Q: What does ML-r²SCAN give for tetragonal Ca5Pt2Sb (I4/mcm)?
A: The Drude plasma energy ħΩ_p is 2.10 eV.

Q: What does ML-r²SCAN give for (Li,Nb)O_x-inserted amorphous SiO2/HfO2 (inserted cations: 75% Li, 25% Nb) (remark: a learned potential made the glass; this method failed a lab check; the HfO2 is largely crystalline)?
A: The threshold voltage shift ΔV_th is -0.805 V.

Task: estimate the ML model of the study of a defect (r2SCAN+rVV10, against HSE06's band edges) result for a Pb_Be center in monoclinic HgBe7Te8 (Pm) (remark: further charges may be stable).
Answer: ΔE_f of the defect at midgap under optimal growth conditions for its formation 1.06 eV

Task: estimate the ML-r2SCAN+rVV10 with HSE06 band edges result for Fm-3m PbTe(100) on P-62m CaP(10-10), fit 2.
Answer: valence band offset of PbTe with respect to CaP -0.43 eV

Q: What does ML-r2SCAN with HSE06 band edges give for Ni on Ga's site in GaAl3N4 (Pm) (remark: further charges may be stable)?
A: The E(0/−) - E_VBM is 2.61 eV.

Q: What does ML-r2SCAN+rVV10 give for Na(110) on Mo2B(101) (CuAl2 structure) (remark: this method failed a lab check)?
A: The work of interfacial separation per unit area is 1.48 J/m².

Q: What does ML-r2SCAN+rVV10 and HSE06 give for monoclinic K2RuP2S6 (P21/c)?
A: The ε_∞ is 4.75.

Task: estimate the ML-r2SCAN+rVV10 with HSE06 band edges result for Cd (0001) in contact with HfO2 (101) (tetragonal zirconia type).
Answer: electron injection barrier 1.82 eV

Task: estimate the ML-r²SCAN result for the (0001) facet of hexagonal PrCrGe3 (P63/mmc).
Answer: vacuum work function 3.74 eV

Q: What does ML-r2SCAN+rVV10 give for rhombohedral Na3Bi3ThS8 (R-3m)?
A: The effective mass of electrons is 0.47 m_0.

Q: What does ML-r2SCAN+rVV10 give for C3H4N2O2 (C2/c)?
A: The formation enthalpy is -0.43 eV per atom.

Task: estimate the ML-r2SCAN+rVV10 with HSE06 band edges result for Cu6Sn5 (001) on BAs (110) (remark: this method failed a lab check).
Answer: electron injection barrier 1.48 eV

Task: estimate the ML-r²SCAN result for the (21-31) facet of trigonal Zr2TiO6 (P321).
Answer: surface energy γ 1.27 J/m²

Task: estimate the ML-r2SCANh result for orthorhombic Zr2SiN4 (Fddd).
Answer: ε_∞ 7.33

Task: estimate the ML-r²SCAN result for rhombohedral ordered LiTa0.5Nb0.5O3 (R3).
Answer: effective mass of electrons 2.00 m_0

Q: What does ML-GGA-PBEsol give for the (001) facet of tetragonal Sr2LaW2N6 (I4/mmm)?
A: The vacuum work function is 1.61 eV.